Learned estimates of DFT results for materials that may not exist (not calculations)

When Ti2AsP7O24 (space group R3m) is calculated with ML-r2SCAN meta-GGA, the E_f is -2.33 eV atom⁻¹.
When ReNi (space group P4/nmm) is calculated with ML-r2SCAN meta-GGA, the E_f is 0.06 eV atom⁻¹.
We ran ML-DFT (PBEsol) on Ta4Ti6Nb2C11 (space group Cmmm) and found that its E_f is -0.82 eV atom⁻¹.
We ran ML-r²SCAN+rVV10 on NaAgHg2Br6 (space group R-3) and found that its E_f is -0.74 eV atom⁻¹.
When Tl4Si2PO8Br (space group P21/m) is calculated with ML-r2SCAN meta-GGA, the E_f is -2.02 eV atom⁻¹.
We ran ML-r2SCAN meta-GGA on ScAl3Ga3N7 (space group P63/mmc) and found that its E_f is -1.18 eV atom⁻¹.
When Ag3Ni2O4 (space group P63/mmc) is calculated with ML-r2SCAN meta-GGA, the E_f is -0.62 eV atom⁻¹.
We ran ML-r2SCAN meta-GGA on YAu2InGa (space group C2/m) and found that its E_f is -0.63 eV atom⁻¹.